Machine-learning estimates, not calculations

monoclinic HfO2 (P21/c), Br on O's site next to N on O's site
functional: surrogate HSE
remark: shallow levels aren't counted
ε(3+/2+) − Ev: 1.38 eV

alpha-quartz germanium(IV) oxide, Cr–Y complex (Cr_i–Y_Ge)
functional: ML-estimated HSE
remark: shallow levels aren't counted
ε(2+/1+) − Ev: 0.56 eV

monoclinic gallium sesquioxide, Na–F complex (Na_i–F_i)
functional: surrogate HSE
remark: shallow levels aren't counted
ε(1+/0) − Ev: 0.9 eV

4H-SiC (P63mc), interstitial Cl next to interstitial O
functional: ML-HSE
remark: shallow levels aren't counted
ε(1+/1-) − Ev: 2.13 eV

α-quartz silicon(IV) oxide (P3221, No. 154), O–Mg complex (O_i–Mg_Si)
functional: surrogate HSE
remark: shallow levels aren't counted
ε(2-/4-) − Ev: 5.87 eV

monoclinic HfZrO4 (hafnium zirconate) (Pc, No. 7), vacancy–Y complex (Vac_Zr–Y_Hf), an ordered alloy
functional: ML-estimated HSE
remark: shallow levels aren't counted
ε(1-/2-) − Ev: 1.85 eV

alpha-aluminum(III) oxide (R-3c, No. 167), Co–Sc complex (Co_i–Sc_Al)
functional: ML-predicted HSE
remark: shallow levels aren't counted
ε(3+/2+) − Ev: 0.97 eV

cassiterite (tin(IV) oxide), Ga–Ca complex (Ga_Sn–Ca_Sn)
functional: estimated HSE
remark: shallow levels aren't counted
ε(1-/2-) − Ev: 1.51 eV